A fitted model's guesses (not calculations):

GaN covered by Ta0.6La0.4O2.1 was studied in ML-r2SCAN with hybrid band edges (remark: a learned potential made the glass; this method failed a lab check), where its ΔE_c (Ta0.6La0.4O2.1 relative to GaN) equals 1.7 eV. the SrZr0.5Sn0.5O3/BaZr0.5Ti0.5O3 heterojunction, coherently strained to (001)-oriented PbSnO3 was studied in an ML model of a dielectric-dependent hybrid + spin-orbit coupling (remark: this method failed a lab check), where its conduction band offset of BaZr0.5Ti0.5O3 with respect to SrZr0.5Sn0.5O3 equals -2.1 eV. a CuTiS2(0001) slab (space group R3m) was studied in ML-RPBE, where its RPBE ΔE_ads(*S) equals 0.2 eV. Mn3AuRh2S3 (space group Amm2) was studied in ML-DFT (r2SCAN), where its plasma energy equals 1.9 eV. the In0.8125Ga0.1875As0.6875P0.3125/GaAsSb (Sb content 31.25%) heterojunction, coherently strained to (001)-oriented GaAs was studied in ML-HSE06 + spin-orbit coupling (remark: this method failed a lab check), where its valence band offset of In0.8125Ga0.1875As0.6875P0.3125 with respect to GaAs0.6875Sb0.3125 equals -0.3 eV. The (102) surface of In3YS6 (space group P21/m) (from the bulk band edges) was studied in ML-hybrid DFT (HSE06), where its ionization potential (IP) equals 6.9 eV. Na2InAlSn4 (space group C2) was studied in ML-DFT (r2SCAN), where its formation energy from the elements equals -0.1 eV atom⁻¹. Within ML-r2SCAN+rVV10, Ni(111) on Sn-ended Ti2SnC(0001) (211 MAX structure) (remark: this method failed a lab check) is found to have an interfacial work of separation of 3.2 J/m². Within ML-DFT (r2SCAN), KInSb3P (space group Pnma) is found to have an incompressibility of 24 GPa. C8H9N3 (space group P21/c) was studied in an ML model of an optimally tuned hybrid with spin-orbit coupling, where its predicted E_g equals 5.3 eV. the LaScO3/Sr0.5Ca0.5TiO3 heterojunction, coherently strained to (001)-oriented LaScO3 was studied in an ML model of a dielectric-dependent hybrid + spin-orbit coupling (remark: this method failed a lab check), where its valence band offset of LaScO3 with respect to Sr0.5Ca0.5TiO3 equals -0.3 eV. The (100) surface of Zn4B6O12Se (space group I-43m) (from the bulk band edges) was studied in ML-hybrid DFT (HSE06), where its ionization potential (IP) equals 8.7 eV. Y3O3Se (space group R-3) was studied in ML-hybrid DFT (HSE06), where its optical dielectric constant equals 6.1. Within ML-r2SCAN+rVV10, AlGaAs2 (100) (P-4m2) [zincblende (110)] on top of AlGaAs2 (100) (P-4m2) [zincblende (110)], fit 4 (remark: this method failed a lab check) is found to have an interfacial work of separation of 2.1 J/m². Within ML-RPBE, a N2AsSb(11-20) slab (space group R3m) is found to have a RPBE ΔE_ads(*Cl) of -0.6 eV. Within ML-DFT (r2SCAN), a KYMo2O8(10-1) slab (space group P2/c) (from the bulk band edges) is found to have an ionization potential (IP) of 7.8 eV. a TmGaO3(100) slab (space group Pnma) was studied in an ML model of the study of adsorption in HSE06 (starting from r2SCAN's structures), where its adsorption energy E_ads of CO calculated with the HSE06 hybrid functional equals -0.5 eV. CsNbP2O7 (space group P21/c) was studied in ML-r2SCAN+U, where its electron band mass equals 6 m0. Within ML-DFT (r2SCAN), Hf5Nb5Ge6 (space group P3221) is found to have an incompressibility of 166 GPa. Within ML-r2SCAN+rVV10, CaI2·8H2O (space group P-1) is found to have an electron band mass of 0.4 m0. Within ML-DFT (r2SCAN), the (100) surface of Rb2TlAsO3 (space group P213) is found to have an ionization potential (IP) of 3.8 eV. Within an ML model of the study of a defect (r2SCAN+rVV10, against HSE06's band edges), interstitial H in CdSb2 (space group I4122) (remark: further charges may be stable) is found to have an E_form (mid-gap Fermi level, growth conditions favoring the defect) of 1.1 eV. La2NiAu4Ga3 (space group P-4m2) was studied in ML-DFT (r2SCAN), where its formation energy from the elements equals -0.6 eV atom⁻¹. Bi(0001) on Sb2O3(100) (valentinite structure) was studied in ML-r2SCAN+rVV10 with HSE06 band edges, where its Schottky barrier height for electrons equals 1.4 eV. Within ML-DFT (r2SCAN), amorphous SiO2/HfO2 with an oxide layer of 50% Ba and 50% Gd (remark: a learned potential made the glass; this method failed a lab check; the HfO2 is largely crystalline) is found to have a ΔV_T of -0.97 V. Within ML-DFT (r2SCAN), Sc2MgRu (space group P63/mmc) is found to have a formation energy from the elements of -0.3 eV atom⁻¹. a NbRh(112) slab (space group P4/mmm) was studied in ML-DFT (r2SCAN), where its WF equals 3.9 eV. amorphous Te-Sb-Ge (14 at.% Sb and 6 at.% Ge, balance Te) was studied in ML-r2SCAN+rVV10 (remark: a learned potential made the glass), where its E-modulus equals 20 GPa. Within ML-r2SCAN+rVV10 with HSE06 band edges, a film of AlNbO4 (001) (C2/m) on Bi2GeTe4 (0001) (R-3m) is found to have a valence band offset of AlNbO4 with respect to Bi2GeTe4 of -3.2 eV. Cadmium vacancy hopping in CdNi2O4 (space group I41/a) (ion charge: 2, path: the easiest) was studied in ML-HSE06 on a learned potential's paths, where its migration barrier equals 0.7 eV. Within ML-r2SCAN+rVV10, C4H4CuN3O3 (space group P21) is found to have a formation energy from the elements of -0.3 eV atom⁻¹. Ge2SiN4 (space group Pmm2) was studied in ML-r2SCAN+rVV10, where its predicted E_g equals 2.7 eV.